Predictions of a model fitted to DFT for known or invented materials (not calculations)

ML-r2SCAN+rVV10 run on AlBi2Mg (Fm-3m, No. 225) finished: wavelength (dip in reflectance) = 567 nm
ML-r2SCAN+U shifted to the HSE06 gap run on Ba4Mo2O12Tc (P6_3mc, No. 186) finished: refractive index at 589 nm (across c) = 2.5